Surrogate-model predictions

Compound, Case, Functional, Result
zinc-blende InP, Hf replacing an In atom paired with Sn replacing an In atom, ML-predicted HSE06, binding energy for E_F pinned at the valence band's top -0.29 eV
zircon-type ZrSiO4, beryllium atom occupying a zirconium site next to substitutional zinc on the zirconium sublattice, estimated HSE06, binding energy associated with Be_Zr(0) + Zn_Zr(0) → Be_Zr–Zn_Zr(0) 1.2 eV